A fitted model's guesses for known or invented materials (not first-principles results):

BiKSe2 (R-3m) | ML-r2SCAN, of the electrons alone, at long wavelengths | real part of the refractive index 2.87
TiO(SeO3) (C2/m) | ML-r2SCAN, of the electrons alone, at long wavelengths | real part of the refractive index 2.17
C2H4NaO6P (P2/c) | ML-HSE06, of the electrons alone, at long wavelengths | real part of the refractive index 1.506
Cr2MgO8Sr (F-43m) | ML-DFT (r2SCAN) | real part of the refractive index 1.86
Ba2S7Ta2 (C2/m) | ML-DFT (r2SCAN) | real part of the refractive index 2.15
CaSr2Te3 (P-3m1) | ML-r2SCAN and r2SCAN+rVV10 | real part of the refractive index 2.35
Zn3Ni4(AsO4)6 (P-1) | ML-r2SCAN+U and HSE06 | real part of the refractive index 2.05
O12Pr4Zr3 (P1) | ML-r2SCAN and HSE06 | real part of the refractive index 2.04
Au3O6Sc (P2_1/c) | ML-hybrid DFT (HSE06) | real part of the refractive index 2.45
Ba3(BO3)Br3 (P-1) | ML-r2SCAN and r2SCAN+rVV10 | real part of the refractive index 1.77
AlNaO4Ti (Pmc2_1) | ML-HSE06, on the structure from r2SCAN+U, of the electrons alone, at long wavelengths | real part of the refractive index 1.96
Ra2ZrTiO6 (Fm-3m) | ML-HSE06, of the electrons alone, at long wavelengths | real part of the refractive index 2.21
CaO6Sr2W (P2_1/c) | ML-DFT (r2SCAN) | real part of the refractive index 1.99
LaO7ScSi2 (C2) | ML-DFT (r2SCAN) | real part of the refractive index 1.83
CsHf2O12V3 (P2_13) | ML-hybrid DFT (HSE06) | real part of the refractive index 1.84
BaMgO3Pd (Imm2) | ML-hybrid DFT (HSE06) | real part of the refractive index 2.12
B6Ba2MgO12 (R-3) | ML-DFT (r2SCAN) | real part of the refractive index 1.68
Ge2O5Sr (Pbam) | ML-hybrid DFT (HSE06) | real part of the refractive index 1.88
MoRbS3SeTa (Pmm2) | ML-r2SCAN and r2SCAN+rVV10 | real part of the refractive index 2.96
InScTe3 (R3m) | ML-r2SCAN, of the electrons alone, at long wavelengths | real part of the refractive index 3.14
CaMo3O12Zr (R3c) | ML-DFT (r2SCAN) | real part of the refractive index 1.79
BrGdO4Sc2 (P4/mmm) | ML-r2SCAN and HSE06 | real part of the refractive index 1.97
CaLa3O7Y (P2_1) | ML-hybrid DFT (HSE06) | real part of the refractive index 1.95
As2Ba2Mg2Sb4Sr5 (P-1) | ML-hybrid DFT (HSE06) | real part of the refractive index 2.89